Estimates, from a fitted model

Columns: ML-estimated lattice thermal conductivity [W/(m K)]; ML-estimated heat conductivity [W/(m K)]; ML-estimated tensile modulus [GPa]; ML-estimated volume per atom [Å³]
Ge0.75Si0.25SeS: 2.37 1.8 34 25.9
CePt<sub>3</sub>B<sub>0.7</sub>Si<sub>0.3</sub>: 3.50 13 170 16.45